Task: estimate the ML-r2SCAN result for a neutral nickel vacancy in monoclinic Sr2NiSi2 [P2_1/m] (Ni-rich regime).
Answer: formation enthalpy 1.4 eV

Task: estimate the ML-HSE06 result for a neutral oxygen vacancy in rhombohedral IrBO3 [R-3c] (O-rich regime).
Answer: formation enthalpy 4.7 eV

Task: estimate the ML-r2SCAN result for a neutral oxygen vacancy in monoclinic Nd2KScO6 [P2_1/c] (O-rich regime).
Answer: formation enthalpy 0.5 eV

Task: estimate the ML-r²SCAN+rVV10 result for a neutral sulfur vacancy in orthorhombic WTiS4 [Amm2] (S-rich regime).
Answer: formation enthalpy 2.7 eV

Task: estimate the ML-r2SCAN result for a neutral Sr vacancy in Sr5Co5O17 [Pnnm] (Sr-rich).
Answer: formation enthalpy 9.2 eV

Q: What does ML-r²SCAN+rVV10 give for a neutral Se vacancy in AgLaSe2 [I-42d] (Se-rich)?
A: The formation enthalpy is 2.9 eV.

Q: What does ML-r2SCAN give for a neutral indium vacancy in hexagonal InBi [P6_3/mmc] (In-rich regime)?
A: The formation enthalpy is 0.5 eV.

Task: estimate the ML-r2SCAN result for a neutral carbon vacancy in orthorhombic SrCPO5 [Pbca] (C-rich regime).
Answer: formation enthalpy 4.7 eV

Task: estimate the ML-r2SCAN result for a neutral germanium vacancy in monoclinic Sc2GaGe [P2_1/m] (Ge-rich regime).
Answer: formation enthalpy 3.0 eV

Q: What does ML-r2SCAN give for a neutral nickel vacancy in tetragonal Y2NiPt3Zn4 [P-4m2] (Ni-rich regime)?
A: The formation enthalpy is 0.7 eV.

Task: estimate the ML-r²SCAN+rVV10 result for a neutral chlorine vacancy in orthorhombic Cd3Te2Cl2 [Amm2] (Cl-rich regime).
Answer: formation enthalpy 3.0 eV

Q: What does ML-r2SCAN give for a neutral silicon vacancy in orthorhombic LaRhSi2 [Immm] (Si-rich regime)?
A: The formation enthalpy is 2.1 eV.

Q: What does ML-r²SCAN+rVV10 give for a neutral lithium vacancy in triclinic K3LiMo6Se8 [P-1] (Li-rich regime)?
A: The formation enthalpy is 1.8 eV.

Task: estimate the ML-r2SCAN result for a neutral S vacancy in Ag23Hg(AsO4)7(SO4) [C2] (S-rich).
Answer: formation enthalpy 7.6 eV

Task: estimate the ML-r2SCAN result for a neutral oxygen vacancy in monoclinic BiTeO4 [Pc] (O-rich regime).
Answer: formation enthalpy 1.7 eV

Task: estimate the ML-r²SCAN+rVV10 result for a neutral tellurium vacancy in monoclinic Sb2Te3As4S6 [P2_1/m] (Te-rich regime).
Answer: formation enthalpy 0.9 eV

Q: What does ML-r2SCAN give for a neutral iron vacancy in tetragonal VFeIr2 [P4/mmm] (Fe-rich regime)?
A: The formation enthalpy is 2.3 eV.

Q: What does ML-r2SCAN give for a neutral palladium vacancy in hexagonal BaPdRh2 [P6_3/mmc] (Pd-rich regime)?
A: The formation enthalpy is 0.9 eV.

Q: What does ML-r2SCAN give for a neutral La vacancy in La4PtPSe2 [P2/m] (La-rich)?
A: The formation enthalpy is 3.5 eV.

Q: What does ML-r2SCAN give for a neutral chromium vacancy in monoclinic CrNi2Pt8 [C2/m] (Cr-rich regime)?
A: The formation enthalpy is 2.0 eV.

Q: What does ML-r²SCAN+rVV10 give for a neutral thallium vacancy in rhombohedral TlSbTe2 [R-3m] (Tl-rich regime)?
A: The formation enthalpy is 0.6 eV.

Task: estimate the ML-r²SCAN+rVV10 result for a neutral copper vacancy in monoclinic GaCu9GeS8 [C2] (Cu-rich regime).
Answer: formation enthalpy 0.0 eV

Q: What does ML-r²SCAN+rVV10 give for a neutral tellurium vacancy in rhombohedral ordered Cd0.8Mg0.2Te [R3m] (Te-rich regime)?
A: The formation enthalpy is 2.7 eV.

Q: What does ML-r²SCAN+rVV10 give for a neutral arsenic vacancy in tetragonal BGaAs2 [I-42d] (As-rich regime)?
A: The formation enthalpy is 3.7 eV.

Q: What does ML-r2SCAN give for a neutral silver vacancy in tetragonal AgMg2InS4 [I-42m] (Ag-rich regime)?
A: The formation enthalpy is 1.7 eV.

Q: What does ML-r2SCAN give for a neutral C vacancy in YBC [Cmcm] (C-rich)?
A: The formation enthalpy is 1.6 eV.

Q: What does ML-r2SCAN give for a neutral Ir vacancy in Ir4Ge5 [P6322] (Ir-rich)?
A: The formation enthalpy is 1.0 eV.

Q: What does ML-r²SCAN+U give for a neutral oxygen vacancy in tetragonal AgMg31O32 [P4/mmm] (O-rich regime)?
A: The formation enthalpy is 3.3 eV.

Task: estimate the ML-r²SCAN+U result for a neutral tellurium vacancy in tetragonal Sr3TeVN7 [I4mm] (Te-rich regime).
Answer: formation enthalpy 1.6 eV

Task: estimate the ML-r2SCAN result for a neutral platinum vacancy in tetragonal PtGa3 [P4_2/mnm] (Pt-rich regime).
Answer: formation enthalpy 2.2 eV

Task: estimate the ML-r2SCAN result for a neutral oxygen vacancy in monoclinic Sr2ErPaO6 [P2_1/c] (O-rich regime).
Answer: formation enthalpy 6.8 eV

Q: What does ML-r²SCAN+U give for a neutral Li vacancy in Ag4KLiFe2F12 [R-3m] (Li-rich)?
A: The formation enthalpy is 5.0 eV.